Approximate values: calculated results with some random noise added.

If approximate HSE is used for C in place of Ge or Si at the interface of Ge on Si0.25Ge0.75(001) (1.59×10¹⁴ per cm²) (remark: the alloy is an ordered stand-in), the resulting energy on the substitutional site in the interior of Ge relative to the main interface site is 0.10 eV.
The predicted energy on the substitutional site in the interior of Ge relative to the main interface site for Ga incorporated on Ge or Si sites at the boundary between the Ge layer and the underlying Si(001) (incorporated dose: 1.69x10^14 at/cm2), using approximate HSE, is about -0.12 eV.
The approximate r²SCAN result for the highest TS energy among impurity hops of V_Ru-mediated Re_Ru diffusion in hexagonal Ru (ruthenium metal) (No. 194, hcp) is about 2.9 eV.
The CBM of phosphorene relative to PtSeTe that approximate r2SCAN+rVV10 with HSE06 band edges assigns to phosphorene/PtSeTe bilayer is about -0.38 eV.
As for a-Ti0.50Si0.50/Si contact sample #10 with Si-site Se in the film (site #9, neighbors 5 × Ti, 1 × Si), the E_seg relative to the bulk with approximate r2SCAN (VASP, relaxed, force limit: 0.01) comes out at about -1.72 eV.
The predicted charge-state transition level (2+/+) referenced to the VBM for the Al_Si–V_O pair in zircon-type hafnium orthosilicate, using approximate PBE0, is about 1.01 eV.
According to approximate HSE06 + SOC, the E_seg relative to the bulk for substitutional Ga on Si site 2 (2 Ge and 2 Si neighbors) in layer 2 of the a-Ni0.50(Si,Ge)0.50/Si0.5Ge0.5 interface (sample 1) equals -0.4 eV.
At the approximate HSE level, the partition energy in In0.5Al0.5As relative to In0.5Ga0.5As for interstitial Cl at the In0.5Al0.5As/In0.5Ga0.5As(001) interface (incorporated dose: 1.44x10^14 at/cm2) is -0.3 eV.
For the relative energy E_rel at the gallium site in the 1st atomic plane of GaAs (main interface site taken as zero) for substitutional Mg on the Ga or In site at the In0.25Ga0.75As/GaAs(001) heterointerface (incorporated dose: 1.56x10^14 at/cm2), the approximate r²SCAN value is 0.17 eV.
For V_Ta-mediated Ag_Ta diffusion in cubic Ta (tantalum metal) (No. 229, bcc), the approximate r²SCAN vacancy formation energy (Evf) is 2.91 eV.
With exchange and correlation described by approximate r2SCAN (Ansatz, relaxing), the segregation energy per defect for a (11-22) grain boundary in ruthenium doped substitutionally with sulfur at the site of large local atomic volume is about -1.1 eV.
Next is the Si_Ge–V_Ge pair in rutile germania (remark: Si_Ge–v_Ge(+2) can rearrange into a lower defect; the host may rearrange around Si_Ge–v_Ge(0); Si_Ge–v_Ge can rearrange into a lower defect), where approximate PBE0 puts the charge-state transition level (2+/0) referenced to the VBM at about 0.3 eV.
If you need the electron SBH shift for Ga for Si in plane 5 (site 1, with 4 Si as neighbours) at a contact of amorphous Ti0.50Si0.50 on Si, sample 2, approximate r2SCAN (VASP, relaxed) gives 0.81 eV.
